Neural-network predictions.

With ML-RPBE, we obtain for the (110) surface of Th2CoC2 (space group I4/mmm) an E_ads(N) from RPBE of -1.43 eV.
With an ML model of the study of adsorption in HSE06+D4 (starting from r2SCAN's structures), we obtain for the (001) facet of Ba6RhCu3 (space group No. 14) a H adsorption energy (HSE06+D4) of -0.70 eV.
Calculations on the (01-12) facet of Hf2WUC4 (space group No. 166) with ML-RPBE yield an E_ads(O) from RPBE of -1.42 eV.
Calculations on the (011) facet of C21H16NOP (space group No. 2) with ML-r²SCAN yield a DFT-r2SCAN CH3 adsorption energy of 1.18 eV.